Surrogate-model predictions for materials that may not exist (not first-principles results)

ML-r2SCAN gives Au12Zr6Ge8P74 glass (at.%) (remark: a learned potential made the glass) an energy of formation from the elements of -0.03 eV atom⁻¹.
ML-r²SCAN+rVV10 predicts that Sb35Te35Se30 glass (at.%) (remark: a learned potential made the glass) has an energy of formation from the elements of -0.08 eV atom⁻¹.
ML-r²SCAN+rVV10 predicts that (B2O3)0.77(TiO2)0.23 glass (remark: a learned potential made the glass) has an energy of formation from the elements of -2.65 eV atom⁻¹.
ML-r²SCAN+rVV10 gives Si0.78Al0.19B0.03O1.672N0.145 glass (remark: a learned potential made the glass) an energy of formation from the elements of -2.79 eV atom⁻¹.